Values estimated by a neural network for known or invented materials (not first-principles results)

formula  symmetry  method  longitudinal sound speed [km/s]
MgSr2P2  No. 36  ML-r²SCAN  5.26
C36H34CoN2O6  P-1  ML-r2SCAN+rVV10  4.06
CuHg4Te5  No. 156  ML-r2SCAN+rVV10  2.81
G-phase Co16Nb6Si7  -  ML-r²SCAN  7.04
Cu8Ge2As  No. 12  ML-r²SCAN  4.50
Hf5WCo4  P4/mmm  ML-r²SCAN  4.43
Au2Ag3Ni4  No. 164  ML-r²SCAN  4.10
Er2CuS2O14Se2  No. 2  ML-r²SCAN  4.60
Re5Nd12O15  No. 189  ML-r²SCAN  5.02
RuCr9P6  No. 87  ML-r²SCAN  6.00
Mg5V6Cu4Ge2W  R3m  ML-r²SCAN  5.56
AuMgPt  No. 189  ML-r²SCAN  3.79
Ag3SbS3  R3c  ML-r2SCAN+rVV10  2.91
WPdCrNb6Ca2  No. 166  ML-r²SCAN  4.84
Ta2InAuO8  No. 2  ML-r²SCAN  5.18
MnNi6O8  No. 225  ML-r2SCAN+U  7.08
ZnIn2GeAs4  I-42m  ML-r2SCAN+rVV10  4.48
Sn3Ir6YSi  No. 187  ML-r²SCAN  4.70
Al2AgP2  No. 166  ML-r²SCAN  5.48
MnHf  No. 227  ML-r²SCAN  4.25
NiTm2BaO5  No. 71  ML-r2SCAN+U  5.57
Au4Pd8Ag6Ca9  No. 139  ML-r²SCAN  3.72
Bi2Cd7Sr16Se26  No. 164  ML-r2SCAN+rVV10  3.83
Ga3V3Hf2  No. 71  ML-r²SCAN  4.66
Ag6Ga2Mn21  No. 225  ML-r²SCAN  4.53
Mg4CsAs3  No. 127  ML-r²SCAN  4.23
Mg2IrMn  Fm-3m  ML-r²SCAN  4.73
La2MgSn2  P4/mbm  ML-r²SCAN  4.22
FeSc5Y10Ge2Te12  No. 12  ML-r2SCAN+rVV10  4.37
Cd3Ca2Ba3O8  No. 2  ML-r²SCAN  4.66
Sc4ZrHf  No. 91  ML-r²SCAN  4.81
IrMgLa2Sr  No. 123  ML-r²SCAN  3.48